Surrogate-model predictions

When Fm-3m PrH2(110) on Fd-3m LaRh2(110) is calculated with estimated r2SCAN+rVV10, the work per unit area to separate the interface into two free surfaces is 2.44 J/m².
When the CdSb-type zinc monoarsenide (010)/perovskite yttrium scandate (001) interface is calculated with estimated r2SCAN+rVV10, the work per unit area to separate the interface into two free surfaces is 1.07 J/m².
We ran estimated r2SCAN+rVV10 on the hafnium(0001)/vanadium carbide (001) interface (remark: this method has passed no lab check, and failed one on pairs that react) and found that its reversible work per unit area to separate the interface into two free surfaces is 4.25 J/m².
When I4/mmm ZrH2(101) on Pm-3m Mg3NF3(100) is calculated with estimated r2SCAN+rVV10 (remark: this method failed a lab check: work of separation), the work per unit area to separate the interface into two free surfaces is 1.13 J/m².
We ran estimated r2SCAN+rVV10 on the titanium dioxide (112) (I41/amd)/cubic cesium lead bromide (100) interface and found that its work per unit area to separate the interface into two free surfaces is 0.37 J/m².
We ran estimated r2SCAN+rVV10 on the MAX-phase V2GaC(10-10)/cubic NiMnSb(110) interface and found that its work per unit area to separate the interface into two free surfaces is 1.84 J/m².
When the monoclinic niobium ditelluride (20-1)/rhombohedral Sb2Te2Se(0001) interface is calculated with estimated r2SCAN+rVV10 (remark: this method failed a lab check: work of separation), the work per unit area to separate the interface into two free surfaces is 0.28 J/m².
When Fm-3m Au(111) on C2/m Ga2O3(100) is calculated with estimated r2SCAN+rVV10 (remark: this method failed a lab check: work of separation), the work per unit area to separate the interface into two free surfaces is 0.64 J/m².
We ran estimated r2SCAN+rVV10 on the cubic iridium(111)/orthorhombic zinc monoantimonide (010) interface (remark: this method failed a lab check: work of separation) and found that its work per unit area to separate the interface into two free surfaces is 2.56 J/m².
We ran estimated r2SCAN+rVV10 on the hexagonal LiPd(0001)/hexagonal Hf5Ge3(10-10) interface and found that its work per unit area to separate the interface into two free surfaces is 3.99 J/m².
We ran estimated r2SCAN+rVV10 on the fcc rhodium(100)/tetragonal AgLaOS(001) interface (remark: this method failed a lab check: work of separation) and found that its work per unit area to separate the interface into two free surfaces is 1.95 J/m².
When the tetragonal ditungsten boride (101)/hexagonal magnesium diboride (10-11) interface is calculated with estimated r2SCAN+rVV10, the work per unit area to separate the interface into two free surfaces is 3.96 J/m².
We ran estimated r2SCAN+rVV10 on the tetragonal diiron boride (211)/orthorhombic beryllium silicon nitride (010) interface (remark: this method failed a lab check: work of separation) and found that its work per unit area to separate the interface into two free surfaces is 2.23 J/m².
When the pyrite-type palladium diarsenide (110)/cubic SnF3(110) interface is calculated with estimated r2SCAN+rVV10 (remark: this method failed a lab check: work of separation), the work per unit area to separate the interface into two free surfaces is 0.55 J/m².
When the orthorhombic iridium monosilicide (010)/ε-GaSe(0001) interface is calculated with estimated r2SCAN+rVV10 (remark: this method failed a lab check: work of separation), the work per unit area to separate the interface into two free surfaces is 0.62 J/m².
When the cubic trimolybdenum silicide (100)/cubic rubidium selenide (111) interface is calculated with estimated r2SCAN+rVV10 (remark: this method failed a lab check: work of separation), the work per unit area to separate the interface into two free surfaces is 0.99 J/m².